Task: estimate the ML-r²SCAN result for a neutral Sr-site vacancy in CaFe2O4-type strontium yttrium oxide (Sr-rich).
Answer: formation energy 8.51 eV

Q: What does an ML model of a dielectric-dependent hybrid + spin-orbit coupling give for KTaO3/BaZr0.75Hf0.25O3 on BaSnO3(001) (remark: this method failed a lab check)?
A: The CBO (second layer relative to the first layer) is 1.48 eV.

Task: estimate the ML-r²SCAN result for Ba₂MnAl₂Ni₂Mo₃W₆ in P1̄, no. 2.
Answer: predicted band gap Eg 0.00 eV

Q: What does ML-r²SCAN give for a crystalline Zr₃HfN₄ electrode on alumina (remark: a learned potential made the glass)?
A: The work of adhesion Wad for rigid separation is 1.28 J m-2.

Task: estimate the ML-r2SCAN+rVV10 result for amorphous Si46Ti27Ni27 oxynitride with 65% N (remark: a learned potential made the glass).
Answer: volumetric mass density 3.78 g/cm^3

Task: estimate the ML-HSEsol result for Rb4NaCa8TeBr3Cl16 in P1.
Answer: optical dielectric constant 2.66

Task: estimate the ML-r2SCAN+rVV10 result for digallium tritelluride in P6₃mc, no. 186.
Answer: ΔEf -0.34 eV atom⁻¹

Q: What does ML-HSEsol give for Tl₂Sn₄TeI₈ in I4/m, no. 87?
A: The static relative permittivity is 32.9.